Calculated results with some random noise added

formula; space group; case; method; energy released by the reaction Ti_Hf(+1) + H_i(+1) → Ti_Hf–H_i(+2) [eV]
HfO2; Pca21; substitutional Ti on the Hf site with H at an interstitial site as its nearest neighbour; approximate HSE06; -0.05